Machine-learning estimates (not first-principles results):

ML-DFT (r2SCAN) predicts that YPd2 in Fd-3m has a bulk resistivity at room temperature of 28.6 μΩ cm. ML-DFT (PBEsol) gives Al₃GeN₄ in Pm3̄m a bulk resistivity at room temperature of 15.2 μΩ cm. ML-PBEsol with spin–orbit coupling predicts that La₂Y₃Ni₃Pt₂ in P6₂22 has a bulk resistivity at room temperature of 119 μΩ cm. ML-DFT (r2SCAN) predicts that Ca₂MnGe₂ in C2/m has a bulk resistivity at room temperature of 127 μΩ cm. ML-DFT (r2SCAN) predicts that Sc₆Se₂Te in P2₁/c has a bulk resistivity at room temperature of 204 μΩ cm. ML-PBEsol with spin–orbit coupling predicts that dimolybdenum carbide (Mo₂C) in P3̄1m has a bulk resistivity at room temperature of 46.1 μΩ cm. ML-DFT (PBEsol) predicts that PdIr4 in Ccce has a bulk resistivity at room temperature of 10.6 μΩ cm. ML-DFT (r2SCAN) gives ScCo2Be2 in I4/mmm a bulk resistivity at room temperature of 15.7 μΩ cm. ML-DFT (r2SCAN) gives TiAs in P63/mmc a bulk resistivity at room temperature of 37.3 μΩ cm. ML-DFT (r2SCAN) predicts that Hf₅Si₃ in P6₃/mcm has a bulk resistivity at room temperature of 35.5 μΩ cm. ML-DFT (r2SCAN) predicts that V₃GaC₂ in P6₃/mmc has a bulk resistivity at room temperature of 32.2 μΩ cm. ML-DFT (r2SCAN) predicts that germanium ditelluride (GeTe₂) in P3̄m1 has a bulk resistivity at room temperature of 38.3 μΩ cm. ML-DFT (r2SCAN) gives Li₂Hf₃Ti₃AlGaC₈ in C2 a bulk resistivity at room temperature of 36.7 μΩ cm. ML-DFT (r2SCAN) gives CaPt2Sn2 in I4/mmm a bulk resistivity at room temperature of 26.7 μΩ cm. ML-DFT (PBEsol) predicts that NaSc₂Ta₃Cu₂S₉ in Cmc2₁ has a bulk resistivity at room temperature of 68 μΩ cm. ML-DFT (r2SCAN) predicts that CaCuZnAl₃ in P6̄m2 has a bulk resistivity at room temperature of 12.1 μΩ cm. ML-DFT (r2SCAN) predicts that LiTbAu₂P₂ in Cm has a bulk resistivity at room temperature of 66 μΩ cm. ML-PBEsol with spin–orbit coupling gives GaNiSi₃ in I4mm a bulk resistivity at room temperature of 14.2 μΩ cm. ML-DFT (r2SCAN) predicts that Al₂V₃In₂C₂ in C2/m has a bulk resistivity at room temperature of 41.9 μΩ cm. ML-PBEsol with spin–orbit coupling predicts that Ga4As3 in R-3m has a bulk resistivity at room temperature of 29.6 μΩ cm. ML-DFT (r2SCAN) predicts that Zr₆Si₂N in Fm3̄m has a bulk resistivity at room temperature of 123 μΩ cm. ML-PBEsol with spin–orbit coupling gives Ca₂Pt in I4/mcm a bulk resistivity at room temperature of 18.2 μΩ cm. ML-DFT (PBEsol) gives Ca₂MoN₃ in C2/c a bulk resistivity at room temperature of 111 μΩ cm. ML-DFT (PBEsol) gives Mg4Mn4Pd5Ru24 in R3m a bulk resistivity at room temperature of 73 μΩ cm. ML-DFT (r2SCAN) gives BaAs₃Pd₇ in C2/m a bulk resistivity at room temperature of 74 μΩ cm. ML-DFT (r2SCAN) gives ScMnCu₄Au in F4̄3m a bulk resistivity at room temperature of 24.9 μΩ cm. ML-DFT (PBEsol) predicts that Ir2VO7 in Pna21 has a bulk resistivity at room temperature of 63 μΩ cm. ML-DFT (r2SCAN) gives TiAl₂GeBRu in P3m1 a bulk resistivity at room temperature of 31.6 μΩ cm. ML-DFT (r2SCAN) gives MgAu₂In in I23 a bulk resistivity at room temperature of 10.7 μΩ cm. ML-DFT (r2SCAN) predicts that CaCo in Pnma has a bulk resistivity at room temperature of 41.2 μΩ cm. ML-DFT (PBEsol) gives Y2MnBBi in Cm a bulk resistivity at room temperature of 119 μΩ cm. ML-DFT (r2SCAN) predicts that Y₃Zn₃Si in Imm2 has a bulk resistivity at room temperature of 68 μΩ cm.